# Predictions of a model fitted to DFT for possibly hypothetical materials

Within ML-DFT (r2SCAN), Ba3CdSi8O8N8 (P1) is found to have an ε∞ of 3.5.

Within ML-hybrid DFT (HSE06), Ca7CoTi6Tc2O24 (P1) is found to have an ε∞ of 5.5.

Sr2Cd2O2SeS (P3m1) was studied in ML-DFT (r2SCAN), where its ε∞ equals 4.8.

Within ML-r2SCAN+U and HSE06, CoScZrO5 (Cc) is found to have an ε∞ of 4.7.

Within ML-r2SCAN+U and HSE06, Sr2CrOsO6 (C2/m) is found to have an ε∞ of 5.6.

K2CuNbSe4 (Fddd) was studied in ML-hybrid DFT (HSE06), where its ε∞ equals 4.7.

Within ML-hybrid DFT (HSE06), LaWO4Cl (Pnma) is found to have an ε∞ of 3.7.

ZnSc3InLa4TiO15 (P21) was studied in ML-DFT (r2SCAN), where its ε∞ equals 4.8.

Within ML-DFT (r2SCAN), GeIF (P-1) is found to have an ε∞ of 4.5.

PrMnBO5 (P-1) was studied in ML-r2SCAN+U and HSE06, where its ε∞ equals 5.0.

Within ML-DFT (r2SCAN), Zn3TlAlO6 (R3m) is found to have an ε∞ of 4.5.

Within ML-r2SCAN+U and HSE06, Ti6MnCuH20C6O24 (P-1) is found to have an ε∞ of 3.1.

Within ML-hybrid DFT (HSE06), Lu3Sc5O12 (P1) is found to have an ε∞ of 3.8.

Within ML-hybrid DFT (HSE06), scandium metaphosphate (Cc) is found to have an ε∞ of 2.5.

Ba8PbTi7O24 (P63mc) was studied in ML-r2SCANh, where its ε∞ equals 4.7.

ordered Sr0.75Ca0.25LaF5 (C2/m) was studied in ML-DFT (r2SCAN), where its ε∞ equals 2.5.